Learned estimates of DFT results for possibly hypothetical materials (not simulated directly)

## amorphous Sc0.8Al0.2O1.5 deposited on 4H-SiC
ML-r2SCAN with hybrid band edges results
remark: a learned potential made the glass; this method failed a lab check
electron barrier: 0.80 eV

## amorphous Al0.7Nb0.3O1.8 on 4H-SiC
ML-r2SCAN with hybrid band edges results
remark: a learned potential made the glass; this method failed a lab check
electron barrier: 0.26 eV

## amorphous Y0.8P0.2O1.7 deposited on GaN
ML-r2SCAN with hybrid band edges results
remark: a learned potential made the glass; this method failed a lab check
electron barrier: 2.25 eV

## amorphous Y0.7Al0.3O1.09N0.27 deposited on GaN
ML-r2SCAN with hybrid band edges results
remark: a learned potential made the glass; this method failed a lab check
electron barrier: 1.36 eV

## amorphous Si0.7P0.3O1.31N0.56 deposited on GaN
ML-r2SCAN with hybrid band edges results
remark: a learned potential made the glass; this method failed a lab check
electron barrier: 3.68 eV

## amorphous Si0.7Nb0.3O1.84N0.2 on monolayer WSe2
ML-r2SCAN with hybrid band edges results
remark: a learned potential made the glass; this method failed a lab check
electron barrier: 0.42 eV

## amorphous Hf0.9Ta0.1O1.49N0.37 deposited on 4H-SiC
ML-r2SCAN with hybrid band edges results
remark: a learned potential made the glass; this method failed a lab check
electron barrier: 0.28 eV

## amorphous AlSmO3 deposited on GaN
ML-r2SCAN with hybrid band edges results
remark: a learned potential made the glass; this method failed a lab check; 4f levels left out
electron barrier: 1.88 eV

## amorphous Hf0.9Ti0.1O2 deposited on Ge
ML-r2SCAN with hybrid band edges results
remark: a learned potential made the glass; this method failed a lab check
electron barrier: 2.30 eV

## amorphous La0.7Y0.3O1.29N0.14 deposited on Ge7Sn
ML-r2SCAN with hybrid band edges results
remark: a learned potential made the glass; this method failed a lab check
electron barrier: 2.55 eV

## amorphous La2Si2O7 on monolayer MoS2
ML-r2SCAN with hybrid band edges results
remark: a learned potential made the glass; this method failed a lab check
electron barrier: 3.42 eV

## amorphous Sr0.8Mg0.2O deposited on Si3Ge
ML-r2SCAN with hybrid band edges results
remark: a learned potential made the glass; this method failed a lab check
electron barrier: 1.25 eV

## amorphous Zr0.6Nd0.4O1.8 on monolayer MoTe2
ML-r2SCAN with hybrid band edges results
remark: a learned potential made the glass; this method failed a lab check; 4f levels left out
electron barrier: 2.33 eV

## amorphous Ga2Ti2O7 deposited on 1L WS2
ML-r2SCAN with hybrid band edges results
remark: a learned potential made the glass; this method failed a lab check
electron barrier: 0.52 eV

## amorphous Be0.6Ga0.4O1.2 deposited on GaN
ML-r2SCAN with hybrid band edges results
remark: a learned potential made the glass; this method failed a lab check
electron barrier: 1.56 eV

## amorphous Nb0.9Mg0.1O2.35 on InGaAs2
ML-r2SCAN with hybrid band edges results
remark: a learned potential made the glass; this method failed a lab check
electron barrier: 1.51 eV